formula & symmetry & system & theory & remark & result \\
\hline
Ba3 S2 Se1 & P-3m1 & evaluated at temperature T = 300 K & ML-r2SCAN+rVV10 & - & percentage contribution of tunneling to thermal conductivity 2 \\
Br3 Ca1 I1 Na2 & Immm & - & ML-r2SCAN+rVV10 shifted to the HSE06 gap & - & optical anisotropy Δn (589 nm) 0.03 \\
Gd1 Hf1 O6 Ta1 & P21/c & O vacancy, in the growth limit that most favours this defect & ML-r2SCAN with HSE06 band edges & further charges may be stable & ΔE_f(q = +2) with the Fermi energy at the VBM -6.2 eV \\
InErO3 & C2/m & at 300 K & ML-r2SCAN & - & 100 × τ_4ph⁻¹/τ_total⁻¹ for heat-carrying modes 5.0 \\
Ba2 In2 Mg3 & C2/m & - & ML-r2SCAN & - & width of the hyperbolic frequency range 0.00 eV \\
Al4 Ni1 O8 Zn1 & F-43m & - & ML-r2SCAN+U & - & phonon free energy F_ph(50 K) 85 meV atom⁻¹ \\
Al1 Ba3 Ga2 O9 & P-3m1 & - & ML-r2SCAN & - & interband part of Im ε(ω) at a photon energy of 1.5 eV 1.2 \\
Ba2 O4 Sn1 & I4/mmm & Mg-for-Sn substitution, in the growth limit that most favours this defect & ML-r2SCAN with HSE06 band edges & further charges may be stable & ΔE_f(q = -1) with the Fermi energy at the VBM 3.0 eV \\